Estimates, from a fitted model

Columns: ML-estimated hardness [GPa]; ML-estimated formation enthalpy [eV per atom]; ML-estimated shear modulus [GPa]; ML-estimated Debye temperature θ_D [K]
YAgS2 | 1.8, -1.57, 22.5, 244
Co5Ni2Si | 4.0, -0.22, 85, 458
CoEuSe | 3.1, -1.22, 35.2, 237
SrSmCuSe0.71S2.29 | 2.7, -1.87, 32.3, 272
CsEr2Li3S5 | 2.5, -1.91, 27.6, 288
As3Ni (Im-3) | 6.6, -0.20, 54, 329
MnPb | 1.8, 0.04, 26.2, 183
Ge3LaLi (Pm-3m) | 3.1, -0.58, 32.0, 287
C2Rh | 18, 0.32, 100, 535
Ti0.9Al0.1N (Fm-3m) | 23, -1.74, 187, 860
Pr3Ni2 | 2.3, -0.27, 12.8, 155
Zr0.25W0.75C | 21, -0.36, 195, 554
BP2S | 7.2, -0.39, 35.9, 430
HfPd2 (Fd-3m) | 3.7, -0.80, 46.8, 230
BiCo | 3.9, 0.10, 54, 244
AuErO3 | 7.1, -2.12, 61, 317
O10Sr4Zr3 | 8, -3.59, 83, 533
CoNdRu3 | 4.5, -0.10, 47.4, 245
Dy2TlGe2 (P4/mbm) | 2.7, -0.74, 32.0, 213
Nb10Si7 | 14, -0.68, 118, 519
Ba7P6 | 2.6, -1.22, 19.9, 213
CrNiC2 | 13, 0.03, 108, 636
Y0.532Sm2.128Rh5B2 | 8, -0.79, 67, 332
Mg25Pb21 (R-3c) | 0.9, -0.15, 12.9, 155